Estimated by a model fitted to DFT

crystal, symmetry, case, functional, hopping barrier for long-range diffusion [eV]
ZnO, P63mc, "interstitial Cu atoms in the +2 charge state, wurtzite", estimated r2SCAN, 0.53